Machine-learning estimates, not calculations

When Pm-3m BaMoO₃(100)/Cmcm VB(010) is calculated with ML-r2SCAN+rVV10, the work of separation (WoS) is 4.1 J m⁻².
We ran ML-r2SCAN+rVV10 on Fm-3m Ni(111)/I-42d CuInSe₂(103) (remark: this method failed a lab check: work of separation) and found that its work of separation (WoS) is 2.1 J m⁻².
When Fd-3m Ge(100)/I4/mmm K₂HgO₂(001) is calculated with ML-r2SCAN+rVV10, the work of separation (WoS) is 0.7 J m⁻².
When Pnma NiSi(111) on Fm-3m Co2MnGe(110) is calculated with ML-r2SCAN+rVV10, the work of separation (WoS) is 3.5 J m⁻².
When P-43m Cu₃NbS₄(110)/F-43m ScPtSb(110) is calculated with ML-r2SCAN+rVV10, the work of separation (WoS) is 1.2 J m⁻².
When Pm-3m FeCo(110)/Fm-3m HfO₂(110) is calculated with ML-r2SCAN+rVV10 (remark: this method failed a lab check: work of separation), the work of separation (WoS) is 1.6 J m⁻².
We ran ML-r2SCAN+rVV10 on P4/nmm ZrS(001) on Fd-3m TiW(100) [bcc (100)] and found that its work of separation (WoS) is 2.3 J m⁻².
When I4/mmm Hf3Te2(001) on R-3m Ba2NF(10-14) is calculated with ML-r2SCAN+rVV10 (remark: this method failed a lab check: work of separation), the work of separation (WoS) is 0.5 J m⁻².
When Fm-3m LaS(100)/Fd-3m YNi₂(111) is calculated with ML-r2SCAN+rVV10, the work of separation (WoS) is 1.9 J m⁻².
When P42/mnm SnO2(110) on Pnma Ca2GeO4(101) is calculated with ML-r2SCAN+rVV10, the work of separation (WoS) is 1.4 J m⁻².
When Fm-3m Ag(100)/P6₃/mmc Na₃As(10-10) is calculated with ML-r2SCAN+rVV10 (remark: this method failed a lab check: work of separation), the work of separation (WoS) is 0.8 J m⁻².
We ran ML-r2SCAN+rVV10 on the interface between V(110) and B-ended ScB₂(11−21) (remark: this method has passed no lab check, and failed one on pairs that react) and found that its interfacial cleavage energy is 5.3 J m⁻².
When P-3m1 Co₂AlSi₂(11-20)/P-4m2 CdZnTe₂(001) [zincblende (100)] is calculated with ML-r2SCAN+rVV10 (remark: this method failed a lab check: work of separation), the work of separation (WoS) is 0.9 J m⁻².
We ran ML-r2SCAN+rVV10 on I4/mmm SrGa4(101) on Im-3m Ta(110) and found that its work of separation (WoS) is 3.2 J m⁻².
When Pm-3m Na₃OCl(100)/I-4 ZnIn₂Te₄(001) is calculated with ML-r2SCAN+rVV10, the work of separation (WoS) is 1.2 J m⁻².
When Pm-3m ZrIr₃(100)/Im-3m K(111) is calculated with ML-r2SCAN+rVV10, the work of separation (WoS) is 1.6 J m⁻².
We ran ML-r2SCAN+rVV10 on Pnma NdRhO3(100) on I4/mcm AgAuF4(110) and found that its work of separation (WoS) is 1.4 J m⁻².
We ran ML-r2SCAN+rVV10 on Pnma SrHfO₃(101)/F-43m AlAs(100) and found that its work of separation (WoS) is 2 J m⁻².
When the interface between Cr(110) and Li₂SiO₃(100) is calculated with ML-r2SCAN+rVV10 (remark: this method failed a lab check: a work of adhesion's change between two substrates), the interfacial cleavage energy is 0.7 J m⁻².
We ran ML-r2SCAN+rVV10 on P4/mbm Nb₃B₂(100)/Fm-3m LaS(100) and found that its work of separation (WoS) is 1.8 J m⁻².
When Pnma Co₂Si(001)/Fm-3m LaN(100) is calculated with ML-r2SCAN+rVV10 (remark: this method failed a lab check: work of separation), the work of separation (WoS) is 2.7 J m⁻².
We ran ML-r2SCAN+rVV10 on I4₁/amd Mo₂N(001)/Im-3m W(100) and found that its work of separation (WoS) is 4.7 J m⁻².
When K(110) on Ti-ended Ti3SiC2(0001) (312 MAX structure) is calculated with ML-r2SCAN+rVV10 (remark: this method has passed no lab check, and failed one on pairs that react), the interfacial cleavage energy is 0.8 J m⁻².
We ran ML-r2SCAN+rVV10 on Pm-3m NbRh3(111) on Fm-3m Co2MnSi(110) and found that its work of separation (WoS) is 4.5 J m⁻².